Rough figures, taken from calculations and perturbed at random

## α-Al2O3 (R-3c), Ga-Ga pair (Ga_Al–Ga_Al)
approximate HSE06 results
pair binding energy (Fermi energy at mid-gap, > 0 is attractive): 0.2 eV